crystal	functional	remark	density [g/cm³]
glassy phosphorus tellurium niobium oxide (Te/(P+Te+Nb) = 0.4, Nb/(P+Te+Nb) = 0.04)	ML-r2SCAN+rVV10	a learned potential made the glass	4.15
glassy zirconium scandium lanthanum oxide (Sc/(Zr+Sc+La) = 0.3, La/(Zr+Sc+La) = 0.11)	ML-r2SCAN+rVV10	a learned potential made the glass	5.19
melt-quenched amorphous Fe–Ni–Zr–Mo (65 at.% Fe, 17 at.% Ni, 10 at.% Zr and 8 at.% Mo)	ML-r2SCAN meta-GGA	a learned potential made the glass	7.98
glassy Ga–Te–S (21 at.% Ga, 17 at.% Te and 62 at.% S)	ML-r2SCAN+rVV10	a learned potential made the glass	3.54